* hexagonal Ti (titanium) (P63/mmc, no. 194), isolated Sr solute atom: ML-r²SCAN solution energy referenced to the solute's elemental chemical potential 3.34 eV
* amorphous Mg oxynitride with 39% N: ML-r2SCAN+rVV10 (remark: a learned potential made the glass) formation energy E_f -1.77 eV atom⁻¹
* cubic GaRhY2 (Fm-3m, no. 225): ML-r²SCAN room-temperature resistivity 30.2 μΩ·cm
* tetragonal Al2SbSe4 (P4/nnc, no. 126): ML-r2SCAN+rVV10 lattice contribution to the thermal conductivity at 300 K (directional average, single isotope per element, r2SCAN + BTE) 3.10 W/m-K
* orthorhombic ZrGaCuS3 (Pbca, no. 61), (010) face: ML-r²SCAN ionization potential 5.07 eV
* BL V4Co2PdSe12: ML-r2SCAN+rVV10 (remark: this method failed a lab check) work of adhesion 0.376 J/m2
* trigonal TiTe2 (titanium(IV) telluride) (P-3m1, no. 164): ML-r²SCAN room-temperature resistivity 65 μΩ·cm
* triclinic SnSc2Se4O12 (P-1, no. 2), Sn vacancy hopping, ion charge: 2, path: the easiest: ML-r2SCAN on a learned potential's paths migration barrier 1.86 eV
* crystalline Zr3WC4/amorphous Al2O3 stack, with 2 interfacial O atoms per nm²: ML-r²SCAN (remark: a learned potential made the glass) work of separation with slabs frozen at the interface geometry 2.94 J/m2
* tetragonal K2UO4 (potassium monouranate) (I4/mmm, no. 139), Ta substitutional on U: ML-DD-RSH-CAM (remark: further charges may be stable) ε(0/1+) − E_v 2.72 eV
* orthorhombic SrPdY (Pnma, no. 62), neutral Y vacancy, Y-rich: ML-r²SCAN formation energy 1.69 eV
* orthorhombic As2Pt4SnBa (Amm2, no. 38): ML-r²SCAN estimated energy band gap 0.00 eV
* amorphous Al45Mg44Zr11 oxide: ML-r2SCAN+rVV10 (remark: a learned potential made the glass) formation energy E_f -3.17 eV atom⁻¹
* rhombohedral Al3In2Si4Ni3O18 (R3m, no. 160): ML-r²SCAN estimated energy band gap 0.00 eV
* P63/mmc Be(10-11) on Pna21 BiInO3(100), coincidence cell 3: ML-r2SCAN+rVV10 with HSE06 band edges (remark: this method failed a lab check) n-type Schottky barrier height 1.40 eV
* ScSb/β-Ga2O3(-201): ML-r²SCAN specific interfacial energy -3.20 J/m2